Surrogate-model predictions

Q: What does ML-r²SCAN+rVV10 give for Pt(110) [Fm$\bar{3}$m] deposited on K$_2$PdCl$_4$(001) [P4/mmm] (remark: this method failed a lab check: work of separation)?
A: The ideal work of separation (W$_{sep}$) is 0.84 J m⁻².